Output of a DFT surrogate (not calculations)

With ML-r2SCAN meta-GGA, we obtain for a ZrIr₃/diamond (111) Schottky junction an energy per unit interface area of 3.54 J m⁻².